{"compound": "Zn0.9375Cd0.0625Se0.625Te0.375/GaP on GaAs(001)", "method": "ML-HSE06+SOC", "remark": "this method failed a lab check", "electron barrier from the first layer into the second [eV]": -0.18}
{"compound": "ZnSe0.875Te0.125/In0.25Al0.625Ga0.125As0.1875P0.8125 heterojunction on GaAs(110)", "method": "ML-HSE06+SOC", "remark": "this method failed a lab check", "electron barrier from the first layer into the second [eV]": 0.08}
{"compound": "Al0.25Ga0.75As0.6875P0.3125/In0.3125Al0.4375Ga0.25As0.75P0.25 heterojunction on In0.375Al0.625As(001)", "method": "ML-HSE06+SOC", "remark": "this method failed a lab check", "electron barrier from the first layer into the second [eV]": 0.02}
{"compound": "In0.5625Ga0.4375P/MgS0.9375Te0.0625 heterojunction on GaAs(110)", "method": "ML-HSE06+SOC", "remark": "this method failed a lab check", "electron barrier from the first layer into the second [eV]": 0.44}
{"compound": "In0.125Al0.875N/Al0.375Ga0.625N heterojunction on GaN(10−10)", "method": "ML-HSE06+SOC", "remark": "this method failed a lab check", "electron barrier from the first layer into the second [eV]": -0.15}
{"compound": "Zn0.5Cd0.5Se/AlAs heterojunction on GaAs(001)", "method": "ML-HSE06+SOC", "remark": "this method failed a lab check", "electron barrier from the first layer into the second [eV]": 0.60}
{"compound": "In0.8125Al0.1875Sb/Al0.1875Ga0.8125Sb heterojunction on InP(001)", "method": "ML-HSE06+SOC", "remark": "this method failed a lab check", "electron barrier from the first layer into the second [eV]": 0.33}
{"compound": "CdS/GaAs0.375P0.625 heterojunction on GaSb(001)", "method": "ML-HSE06+SOC", "remark": "this method failed a lab check", "electron barrier from the first layer into the second [eV]": 0.10}
{"compound": "In0.625Ga0.375As/In0.125Al0.6875Ga0.1875Sb heterojunction on InP(110)", "method": "ML-HSE06+SOC", "remark": "this method failed a lab check", "electron barrier from the first layer into the second [eV]": 0.78}
{"compound": "AlAs0.625P0.375/CdS0.5625Se0.4375 heterojunction on InP(110)", "method": "ML-HSE06+SOC", "remark": "this method failed a lab check", "electron barrier from the first layer into the second [eV]": -0.65}
{"compound": "In0.9375Ga0.0625P/MgS0.875Te0.125 heterojunction on GaAs(110)", "method": "ML-HSE06+SOC", "remark": "this method failed a lab check", "electron barrier from the first layer into the second [eV]": 0.68}
{"compound": "Al0.1875Ga0.8125As/In0.125Al0.8125Ga0.0625P heterojunction on GaAs(001)", "method": "ML-HSE06+SOC", "remark": "this method failed a lab check", "electron barrier from the first layer into the second [eV]": -0.30}
{"compound": "In0.1875Al0.6875Ga0.125N/Al0.3125Ga0.6875N heterojunction on Mg0.0625Zn0.9375O(0001)", "method": "ML-HSE06+SOC", "remark": "this method failed a lab check", "electron barrier from the first layer into the second [eV]": 0.05}
{"compound": "In0.1875Al0.8125As0.875Sb0.125/Al0.9375Ga0.0625P on InP(110)", "method": "ML-HSE06+SOC", "remark": "this method failed a lab check", "electron barrier from the first layer into the second [eV]": -0.54}
{"compound": "ZnS0.3125Se0.5Te0.1875/AlAs0.3125P0.6875 heterojunction on GaAs(001)", "method": "ML-HSE06+SOC", "remark": "this method failed a lab check", "electron barrier from the first layer into the second [eV]": -0.21}
{"compound": "AlAs0.375P0.625/GaAs0.1875P0.8125 on ZnS0.9375Te0.0625(110)", "method": "ML-HSE06+SOC", "remark": "this method failed a lab check", "electron barrier from the first layer into the second [eV]": 0.58}